Compound; Space group; System; Method; Four-phonon scattering as a percentage of all scattering of heat-carrying phonons
trigonal ZrCuPS; No. 156; at 300 K; ML-r2SCAN; 10.9
monoclinic Cu(HTeO₃)₂; No. 14; at 300 K; ML-r²SCAN+rVV10; 15.9
monoclinic Ag₂Ga₂Te₃O; No. 5; at 300 K; ML-r2SCAN; 26.1
trigonal K₉Tb₂MoP₅O₂₃; No. 164; at 300 K; ML-r2SCAN; 25.1